Throughout this document, values are a machine-learned model's estimates of what the named functional would produce, not calculations or measurements. Some random noise has been added.

We consider the Zr3Si2/Ge(111) heterointerface hosting the P_Ge substitutional defect (remark: an idealized interface), for which the ML-estimated r2SCAN segregation energy (energy change on moving the dopant from inside the semiconductor to its most stable interface site) is about -2.1 eV.
Based on ML-estimated HSE06, the trap binding energy (last interstitial only, all species neutral, positive if trapped) for Ge containing interstitial W attached to the vacancy-dopant cluster Se3V is estimated at 1.9 eV.
Note on a single Ni interstitial at the interface of TaSi2 on Ge(111) (remark: an idealized interface): minimum segregation energy (interface minus semiconductor interior, at the most favourable site) with ML-estimated r2SCAN is -2.0 eV.
The ML-estimated HSE06 value of the pair stabilization energy (energy saved by combining two neutral defects into a neutral complex) for a single Ba atom replacing Hf paired with H substituting for O at nearest-neighbour distance in monoclinic HfO2 is 2.0 eV.
System: germanium containing an interstitial Ta atom attached to the vacancy-dopant cluster Sn3V (remark: all defects neutral); functional: ML-estimated HSE06; interstitial-to-cluster binding energy: 2.39 eV.
The entry for substitutional Te in the interfacial region of LaPt5/Ge(111) (remark: an idealized interface) records the ML-estimated r2SCAN interface segregation energy (referenced to the dopant inside the semiconductor, negative if the best interface site attracts it) as about -1.9 eV.
Density functional theory with ML-estimated r2SCAN puts the film-substrate work of separation (including relaxation, with the impurity remaining on the surface where it is more stable) for Al3Sc(111) on ZrC(001) (rock salt structure) with 12.1 atoms/nm² of N where the two meet (remark: not checked against measurements) at 0.41 J/m².
If you need the interstitial-to-cluster binding energy for one W atom in an interstitial position added to the dopant-decorated vacancy Be2V in Si (remark: all defects neutral), ML-estimated HSE06 gives about 2.9 eV.
Question: For a film of NiAl(110) on N-ended TaN(10-12) (tungsten carbide structure) with F at a coverage of 1/3 ML at the interface (remark: this method has passed no lab check, and failed one on pairs that react), what is the relaxed interfacial work of separation in ML-estimated r2SCAN+rVV10? Answer: about 1.0 J/m2.
Note on a defect pair in BN (P63/mmc) with substitutional Mg on the B site next to Sc at an interstitial site (remark: all defects neutral): pairwise binding energy with ML-estimated HSE06 is 6.8 eV.
The predicted pair binding energy (neutral charge states, negative if unbound) for one Fe atom in an interstitial position paired with N occupying one Si site at nearest-neighbour distance in SiGe (F-43m), using ML-estimated HSE06, is 2.3 eV.
The ML-estimated HSE06 result for the pair binding energy (energy of the isolated neutral defects minus that of the neutral pair) of the Cd_Si substitutional defect and F substituting for C in adjacent positions in the 4H-SiC lattice is 4.3 eV.
Result for Ga2O3(100) (β-gallia structure) covered first with a sheet density of 1.3e15 F atoms per cm² and then with W(110) (remark: not checked against measurements), ML-estimated r2SCAN level, work of separation after relaxation: about 0.17 J/m².
The ML-estimated HSE06 functional places the neutral binding energy (referenced to the two isolated neutral defects, positive if pairing is favoured) for the Sc_Si substitutional defect adjacent to the Zr_Si substitutional defect in Si (Fd-3m) at 2.5 eV.
We consider Si (Fd-3m) with W at a site normally held by Si sitting right next to the Au interstitial, for which the ML-estimated HSE06 neutral-pair binding energy (positive when the pair is more stable than its separate neutral parts) is 3.2 eV.
